Neural-network predictions for possibly hypothetical materials (not simulated directly)

With ML-r2SCAN, we obtain for K2GeCN10O2 (P21/c) an electronic permittivity of 2.5.

With ML-RPBE, we obtain for the (10-12) surface of Zr3C2Cl2 (P63/mmc) an adsorption energy of OH by RPBE of -1.5 eV.

With an ML model of a dielectric-dependent hybrid+SOC, we obtain for BaSnO3/AgNbO3 on NdScO3(001) (remark: this method failed a lab check) an electron barrier from the first layer into the second of -0.1 eV.

With ML-r2SCAN, we obtain for the crystalline Ti3Zn/amorphous SiO2 interface (remark: a learned potential made the glass) a unrelaxed work of separation of 2.9 J/m².

Calculations on the (121) surface of B6 Bi4 La3 Pd2 Ru9 (I-4, No. 82) with ML-r2SCAN+rVV10 yield a surface energy of 1.6 J/m².

With ML-r2SCAN with HSE06 band edges, we obtain for HfN on 3C-SiC (001) (remark: this method failed a lab check) an electron barrier of 0.4 eV.

Calculations on glassy GeO2–SiO2–Al2O3 (79.2 mol% GeO2, 16.7 mol% SiO2, 4.2 mol% Al2O3) with ML-r2SCAN with HSE06's shift (remark: a learned potential made the glass; this method failed a lab check) yield an estimated Tauc gap of 5.0 eV.

With an ML model of the study of adsorption in HSE06+D4 (starting from r2SCAN's structures), we obtain for the (013) surface of Ba-Mg-Ni-Pd compound Ba9MgNi6Pd11 (Pmm2, No. 25) an adsorption energy of S by HSE06+D4 of -2.8 eV.

With ML-r2SCAN+rVV10, we obtain for glassy Ge10Sb28Te16S46 (at.%) (remark: a learned potential made the glass) a formation energy of -0.2 eV/atom.

Calculations on Zr3Na3N (zirconium sodium nitride) (Fd-3m, No. 227) with ML-r2SCAN yield a resistivity at 300 K of 78 μΩ cm.

Calculations on SrSi6N8 (100) covered by Al (100) with ML-r2SCAN+rVV10 with HSE06 band edges (remark: this method failed a lab check) yield an electron barrier of 1.4 eV.

Calculations on the junction between ZnxCd1−xSe (x = 0.1875) and InxGa1−xAs (x = 0.625) grown on Zn0.125Cd0.875Se(001) with ML-HSE06+SOC (remark: this method failed a lab check) yield an electron barrier from the first layer into the second of -0.3 eV.

With ML-r2SCAN+rVV10, we obtain for the (01-12) surface of SbSe2 (R-3m) a surface energy of 0.2 J/m².

Calculations on the (013) surface of Cr3 Ni2 Pd7 Sc6 Ti2 (P2_1/m, No. 11) with ML-r2SCAN yield a surface energy of 1.7 J/m².

With ML-r2SCAN, we obtain for a pair of F_O and O_F antisite defects in lutetium oxyfluoride (P4/nmm, No. 129) (charge: 0) an energy to exchange two nearby atoms of 0.4 eV.

Calculations on Au(001) on Al2SiO5(101) (andalusite structure) with ML-r2SCAN+rVV10 (remark: this method failed a lab check) yield a work of separation of 0.6 J/m².

Calculations on Pd2Ga on SiGe (110) with ML-r2SCAN yield an interface energy of 0.5 J/m².

Calculations on dilute-limit Te incorporation in palladium with ML-r2SCAN yield a heat of solution from its element of -0.8 eV.

With ML-r2SCAN+U, we obtain for Ta2MoO7 (tantalum molybdenum oxide) (P-42m, No. 111) a mean electron effective mass of 0.9 electron masses.

Calculations on amorphous Hf2Gd2O7 in contact with 4H-SiC with ML-r2SCAN with hybrid band edges (remark: a learned potential made the glass; this method failed a lab check) yield an electron barrier of 0.4 eV.

Calculations on In0.1875Al0.0625Ga0.75As/Si0.25Ge0.75 on Ge(110) with ML-HSE06+SOC (remark: this method failed a lab check) yield an electron barrier from the first layer into the second of 0.1 eV.

With ML-r2SCAN, we obtain for AuHg3S3 (gold mercury sulfide) (R3m, No. 160) a formation energy of -0.1 eV per atom.

Calculations on ML h-BN/Ti2CCl2 with ML-r2SCAN+rVV10 with HSE06 band edges (remark: this method failed a lab check) yield an electron barrier of 3.7 eV.

Calculations on the (021) surface of La-Au-In compound LaAu4In8 (C222, No. 21) with ML-r2SCAN yield a surface energy of 0.7 J/m².